Surrogate-model predictions

| Compound | Space group | System | Theory | Result |
|---|---|---|---|---|
| CaF2 | Fm-3m | Au migration by the interstitial mechanism, fluorite-type, charge -1 | estimated r2SCAN | hopping barrier for long-range diffusion 1.01 eV |
| GeO2 | P3121 | W migration by the interstitial mechanism, α-quartz, charge +1 | ML-estimated r2SCAN | hopping barrier for long-range diffusion 1.28 eV |
| SiC | - | S_C–V_C pair carrying total charge +1, 3C | surrogate HSE06 | migration enthalpy 4.85 eV |
| ZnSe | F-43m | interstitial Cu atom in the +2 charge state, zinc-blende | ML-estimated r2SCAN | kinetic barrier to long-range diffusion 0.39 eV |